Neither calculated nor measured, every value below is a machine-learned model's estimate of what the named method would find. Some random noise has been added.

The table lists the ML-predicted DFT-HSE06 binding energy Eb (neutral defects, positive if bound) for Te on Se's site next to interstitial Au in zinc-blende ZnSe (F-43m) as 0.2 eV.
ML-predicted DFT-r2SCAN puts the relaxed interfacial work of separation for the silver(111)/TiSi-terminated Mn5Si3-type pentatitanium trisilicide (10-11) stack with boron at a coverage of 0.18 ML between the layers (remark: not checked against measurements) at 2.0 J/m².
The ML-predicted DFT-r2SCAN result for the relaxed work of separation of chromium(110) on rock salt-type tantalum carbide (110) with an amount of chlorine equivalent to 0.14 ML where the two meet (remark: not checked against measurements) is about 3.3 J/m².
What does ML-predicted DFT-r2SCAN give for the impurity-modified work of separation of an overlayer of ruthenium aluminide (110) on rock salt-type vanadium carbide (110) with a sheet density of 5.5e14 sulfur atoms per cm² at the buried interface (remark: not checked against measurements)? 1.1 J/m².
With the ML-predicted DFT-HSE06 functional, the binding energy (positive if they attract) (between neutral defects) for strontium at the zirconium position next to a zinc interstitial defect (Sr_Zr–Zn_i) in O4SiZr (I41/amd, #141) works out to about 6.7 eV.
The Eb for neutral pair from neutral constituents (energy cost of separating the pair) for the lithium-sodium pair (Li_Ge–Na_Ge) in diamond-cubic Ge (Fd-3m, no. 227), according to ML-predicted DFT-HSE06, is about 2.3 eV.
